tetragonal B2 Ho1 Rh2 Ti1 (I4/mmm) | ML-DFT (r2SCAN) | resistivity at 300 K: 32.8 μΩ cm